Estimates, from a fitted model

For each compound: ML-estimated Debye temperature [K]; ML-estimated α_L [10⁻⁶/K]; ML-estimated room-temperature thermal conductivity [W/(m K)]; ML-estimated shear modulus [GPa]; ML-estimated enthalpy of formation [eV/atom]
Na3Zn2VO6, 401, 13.9, 1.92, 28.5, -2.1
holmium osmium arsenide (Ho2Os12As7), 308, 8.3, 7.9, 97, -0.22
lanthanum rhodium cobalt arsenide (LaRh1.98Co0.02As2), 299, 15.0, 11.6, 56, -1.0
GdIrIn4Ge2, 226, 12.3, 11.6, 38.2, -0.47
Al0.99In0.01As, 388, 4.3, 44.1, 42.2, -0.58
EuGe2N2O2, 390, 7.4, 5.7, 51, -1.5
Pr25Ni49As33, 300, 13.8, 8.0, 47.8, -0.9
ytterbium copper boride (YbCu3B2), 350, 12.4, 27.4, 63, -0.26
Sn3Si2S6, 217, 13.6, 1.11, 14.9, -0.61
Cr0.97V0.03, 618, 7.3, 34.9, 115, 0.07
SrHf(PS4)2, 242, 12.8, 1.07, 16.1, -1.1
MgCo3Al intermetallic (Pm-3m), 451, 13.2, 17.7, 67, -0.22
nickel titanium oxide (Ni2TiO4), 581, 9.7, 6.1, 75, -2.1
Pd0.35Ir0.65 (Fm-3m), 384, 7.9, 111, 146, 0.05
Na1.002Al1.024Si0.7916Ge1.1874O6, 657, 7.4, 4.49, 77, -2.7
CeMoGe3, 264, 12.1, 3.21, 59, -0.57